Calculated results with some random noise added

Formula	Space group	Case	Functional	Remark	Result
wurtzite ZnO	-	Na on Zn's site next to Si on Zn's site	approximate HSE06	a level of Na_Zn may be missing	binding energy (positive if they attract) (Na_Zn(-1) + Si_Zn(+2) → Na_Zn–Si_Zn(+1)) 0.94 eV
silicon	-	Ga on Si's site next to interstitial Ni	approximate HSE06	-	pair binding energy for a Fermi level at the valence band's top 0.72 eV
beta-Ga2O3	-	carbon in place of one oxygen atom	approximate HSE06	C_O(+5) may not be converged	+5/+4 charge-state transition energy above the VBM 0.1 eV
rhombohedral LaAlO3	-	empty Al lattice site immediately neighbouring the Si-on-Al substitution	approximate HSE06	the host may rearrange around Si_Al–v_Al(+1)	+1/-2 level relative to the VBM 1.22 eV
alpha-SnO	P4/nmm	F at a site normally held by O with Ga occupying one Sn site as its nearest neighbour	approximate HSE06	-	binding energy at E_F = the valence band's top 0.61 eV
InGaZnO4	P2/m	Hf on the In sublattice as a nearest neighbour of a single O interstitial, an ordered alloy	approximate HSE06	-	energy released by the reaction Hf_In(+1) + O_i(-2) → Hf_In–O_i(-1) 0.87 eV
CdTe	F-43m	P migration by the interstitial mechanism, zinc-blende, charge -1	approximate r2SCAN	In r2SCAN, at the highest saddle, a mostly filled level lies 0.28 eV above the host's conduction edge, so with that method's gap the defect may not hold this charge there	hopping barrier for long-range diffusion (in all three dimensions) 0.22 eV
Hf0.5Zr0.5O2 in hafnia's polar orthorhombic form, with Hf and Zr in alternate (001) planes	-	Ta at a site normally held by Hf next to substitutional Al on the Hf site	approximate HSE06	-	binding energy (positive if they attract) (Al_Hf(-1) + Ta_Hf(0) → Al_Hf–Ta_Hf(-1)) 0.26 eV